Neural-network predictions (not simulated directly)

With ML-r²SCAN, we obtain for Ca3Al4Si6 (space group P-3m1) an average sound velocity of 4.66 km s⁻¹. Calculations on LuYZn (space group P-62m) with ML-r²SCAN yield an average sound velocity of 2.44 km s⁻¹. Calculations on Y6MnBr2 (space group P-62m) with ML-r²SCAN+rVV10 yield an average sound velocity of 2.58 km s⁻¹. Calculations on Lu3ReO3 (space group P-31c) with ML-r²SCAN yield an average sound velocity of 2.98 km s⁻¹. Calculations on Zr6Ni16Al7 (space group C2/m) with ML-r²SCAN yield an average sound velocity of 3.73 km s⁻¹. Calculations on FeVHfO6 (space group Pm) with ML-r²SCAN+U yield an average sound velocity of 3.70 km s⁻¹. With ML-r²SCAN, we obtain for YCoCuGe2 (space group I422) an average sound velocity of 3.35 km s⁻¹. With ML-r²SCAN, we obtain for TmVTe9Mo6 (space group P4/nmm) an average sound velocity of 2.25 km s⁻¹. Calculations on AgMgGaTe3 (space group Cm) with ML-r²SCAN+rVV10 yield an average sound velocity of 1.90 km s⁻¹. Calculations on Ba3ZrB24 (space group P4/mmm) with ML-r²SCAN yield an average sound velocity of 6.10 km s⁻¹. Calculations on Ho3Ru2Ge3 (space group Cmcm) with ML-r²SCAN yield an average sound velocity of 2.85 km s⁻¹. With ML-r²SCAN, we obtain for Hf3InCN (space group P-3m1) an average sound velocity of 3.40 km s⁻¹. With ML-r²SCAN+U, we obtain for Cs2SrNpO6 (space group Fm-3m) an average sound velocity of 2.63 km s⁻¹. Calculations on La3MgPd8 (space group R3m) with ML-r²SCAN yield an average sound velocity of 2.13 km s⁻¹. Calculations on Hf2RhIrBi2 (space group Pm) with ML-r²SCAN yield an average sound velocity of 2.34 km s⁻¹. Calculations on Nb3Fe2Al2 (space group R-3m) with ML-r²SCAN yield an average sound velocity of 3.60 km s⁻¹. With ML-r²SCAN, we obtain for ScI5B2 (space group Immm) an average sound velocity of 1.60 km s⁻¹. With ML-r²SCAN+rVV10, we obtain for C6H6AgBrNbO3 (space group P-1) an average sound velocity of 1.69 km s⁻¹. Calculations on Sr4AuZn3 (space group P4/mmm) with ML-r²SCAN yield an average sound velocity of 2.09 km s⁻¹. Calculations on Y2SiO5 (space group Pnma) with ML-r²SCAN yield an average sound velocity of 4.63 km s⁻¹. Calculations on Ba2Mg5In2NiAu2 (space group P3m1) with ML-r²SCAN yield an average sound velocity of 1.93 km s⁻¹. With ML-r²SCAN, we obtain for Ca8Sr (space group Cmcm) an average sound velocity of 2.43 km s⁻¹. With ML-r²SCAN+rVV10, we obtain for K3InSe3 (space group P21/c) an average sound velocity of 1.66 km s⁻¹. Calculations on La6MgZn5Ag6 (space group Cmce) with ML-r²SCAN yield an average sound velocity of 1.77 km s⁻¹. With ML-r²SCAN, we obtain for LaY4In5 (space group P4/mmm) an average sound velocity of 2.11 km s⁻¹. With ML-r²SCAN, we obtain for SiAlPN4 (space group C2/m) an average sound velocity of 6.70 km s⁻¹. Calculations on NScPt2Sn2 (space group P-3m1) with ML-r²SCAN yield an average sound velocity of 1.97 km s⁻¹. Calculations on Ti10Fe9Co5Se (space group P4/mmm) with ML-r²SCAN yield an average sound velocity of 3.98 km s⁻¹. Calculations on Ti3Nb2Rh2 (space group C2/m) with ML-r²SCAN yield an average sound velocity of 3.11 km s⁻¹. With ML-r²SCAN+rVV10, we obtain for Ba3Zn9Ga6P2Se26 (space group C2/c) an average sound velocity of 2.19 km s⁻¹. Calculations on BaZr4(VO4)6 (space group R-3) with ML-r²SCAN yield an average sound velocity of 3.17 km s⁻¹. Calculations on Ni6Zn2C (space group P4/mmm) with ML-r²SCAN yield an average sound velocity of 3.54 km s⁻¹.